Approximate values from a learned model (not calculations).

[ML-DD-r2SCANH with spin-orbit coupling] ZnSiGeBN4 in C2: estimated band gap = 3.47 eV